Estimates, from a fitted model

ML-estimated band gap [electron-volts]:
Co(ClO3)2 4.61
Ce$_{4}$Ge$_{2}$Te$_{3}$O$_{7}$ 1.89
GeS0.04Te0.96 (space group R3m) 0.67
RbSrPSe$_{4}$ 2.75
Sr2BeSn2Hg2O9 2.86
HfLa$_{2}$Se$_{5}$ 0.97
Fe$_{0.95}$Co$_{0.05}$S 0.70
Ca$_{3}$Y$_{2}$V$_{2}$C$_{3}$O$_{17}$ 3.53